Predictions of a model fitted to DFT (not first-principles results).

Crystal, Symmetry, Method, Density of states at the Fermi energy [per eV per atom]
Fe2CoCu5, Pbam, ML-r²SCAN, 0.399
Ba2Co2Ge2N, C2/m, ML-r²SCAN, 0.414
hexagonal Sr₆IrBi₂, #189, ML-r²SCAN+rVV10, 0.287
orthorhombic Fe₅RuPd₆, #71, ML-r²SCAN, 0.553